Crystal & Symmetry & Functional & Static dielectric constant ε$_{0}$ \\
\hline
cubic CaZnNiH4 & P213, cubic & ML-r²SCAN & 21.0 \\
trigonal V$_{3}$K$_{3}$O$_{8}$ & #164 & ML-r²SCAN+U and HSE06 & 10.4 \\
triclinic Ba$_{5}$Al$_{4}$B$_{6}$Pb$_{5}$O$_{30}$ & #1 & ML-r²SCANh & 12.5 \\
rhombohedral YMn3(BO3)4 & R3, rhombohedral & ML-r²SCAN+U and HSE06 & 11.3 \\
orthorhombic CaCN$_{2}$ & #58 & ML-r²SCANh & 7.5 \\
orthorhombic CrFeBa$_{2}$O$_{5}$ & #51 & ML-r²SCAN+U and HSE06 & 18.1 \\
olivine Mn$_{2}$GeS$_{4}$ & - & ML-r²SCAN+U and HSE06 & 11.4 \\
Ag2LuAlO4 & I-4 & ML-r²SCAN & 12.6 \\
orthorhombic VAs$_{3}$O$_{9}$ & #44 & ML-r²SCAN+U and HSE06 & 7.2 \\
trigonal CaCsCl$_{3}$F$_{18}$ & #143 & ML-r²SCAN & 6.16 \\
tetragonal MnTiB$_{2}$O$_{6}$ & #141 & ML-r²SCAN+U and HSE06 & 15.3 \\
monoclinic BaGe$_{2}$O$_{4}$ & #14 & ML-r²SCAN & 10.0 \\
BaPbP2O7 & Pnma & ML-r²SCANh & 12.7 \\
Tl2NbF6 & P-3m1 & ML-r²SCAN and HSE06 & 17.3 \\
cubic Cu$_{6}$IO$_{8}$Br & #225 & ML-r²SCAN+D4 & 14.7 \\
triclinic SnZrCa$_{2}$Ge$_{2}$O$_{10}$ & #2 & ML-r²SCANh & 15.2 \\
monoclinic Ca$_{5}$BaS$_{6}$ & #12 & ML-r²SCAN & 12.2 \\
monoclinic NbYO$_{4}$ & #6 & ML-r²SCAN & 23.9 \\
monoclinic P$_{2}$Ti$_{2}$O$_{9}$ & #9 & ML-r²SCAN & 15.6 \\
monoclinic SrBiO$_{2}$Br & #11 & ML-r²SCAN+D4 & 11.3 \\
tetragonal MoTl$_{2}$Se$_{4}$ & #121 & ML-r²SCAN & 18.8 \\
orthorhombic InLaCaBaTe$_{5}$ & #36 & ML-r²SCAN and r²SCAN+rVV10 & 14.7 \\
PbFe2(HPO3)3 & Cm & ML-r²SCAN+U and HSE06 & 12.4 \\
orthorhombic HfCoCuS$_{4}$ & #74 & ML-r²SCAN & 23.3 \\